These calculated values have been blurred a little, so none is exact

| Crystal | Symmetry | Case | Theory | Energy barrier for three-dimensional migration [eV] |
|---|---|---|---|---|
| ZnTe | F-43m | C migration by the interstitial mechanism, zinc-blende, charge 0 | approximate DFT-r2SCAN | 0.97 |